{"compound": "In₂Pt₃Si₃P₆", "space_group": "#217", "method": "ML-r²SCAN", "zero-point vibrational energy (ZPVE) [meV/atom]": 47.2}